LiVOsGe [F-43m] / ML-HSE / estimated bandgap: 0.79 eV
monoclinic ZrO2(11-1)/tetragonal FeF2(110) stack / ML-r²SCAN+rVV10 (remark: this method failed a lab check) / interfacial work of separation: 1.45 J/m²
ZnxCd1−xS (x = 0.5625)/InAs heterojunction, (110) orientation, at the in-plane lattice constant of GaSb / ML-HSE06 + spin-orbit coupling (remark: this method failed a lab check) / conduction band lineup (InAs measured from Zn0.5625Cd0.4375S): -0.30 eV
RbSnSe2S [P-1] / ML-r²SCAN+rVV10 / compression modulus: 20.2 GPa